Surrogate-model predictions

With ML-estimated r2SCAN+rVV10, we obtain for a LiGa(110)/CuGaS2(110) junction (remark: this method failed a lab check: work of separation) an interfacial work of separation of 1.08 J m⁻².
Calculations on a Bi4O7(010)/Rb2Se3(110) junction with ML-estimated r2SCAN+rVV10 yield an interfacial work of separation of 0.66 J m⁻².
With ML-estimated r2SCAN+rVV10, we obtain for a TiSi2(021) (Cmcm)/ZrRu(100) junction an interfacial work of separation of 4.71 J m⁻².
Calculations on Imm2 Cu2GeTe3(101) on R-3m Y2C(0001) with ML-estimated r2SCAN+rVV10 yield an interfacial work of separation of 2.23 J m⁻².
Calculations on a Tc(0001)/PdCu3(100) junction with ML-estimated r2SCAN+rVV10 yield an interfacial work of separation of 4.03 J m⁻².
Calculations on a hexagonal La(0001)/TiSi2(010) (Cmcm) junction with ML-estimated r2SCAN+rVV10 yield an interfacial work of separation of 3.14 J m⁻².
Calculations on a VP(10-10)/SnSe(100) (Pnma) junction with ML-estimated r2SCAN+rVV10 (remark: this method failed a lab check: work of separation) yield an interfacial work of separation of 0.45 J m⁻².
Calculations on I4/mmm MoSi2(001) on P4/mmm TaRu(110) with ML-estimated r2SCAN+rVV10 yield an interfacial work of separation of 4.47 J m⁻².
Calculations on Fm-3m ThGe(100) on P63/mmc AlTi4N3(0001) with ML-estimated r2SCAN+rVV10 yield an interfacial work of separation of 3.1 J m⁻².
With ML-estimated r2SCAN+rVV10, we obtain for a Ni3Si(100)/Pd3Te2(010) junction an interfacial work of separation of 3.12 J m⁻².
With ML-estimated r2SCAN+rVV10, we obtain for a Ti3O(0001)/K2S(111) junction (remark: this method failed a lab check: work of separation) an interfacial work of separation of 0.48 J m⁻².
With ML-estimated r2SCAN+rVV10, we obtain for a GdScO3(100)/Mg2Si(110) junction an interfacial work of separation of 1.22 J m⁻².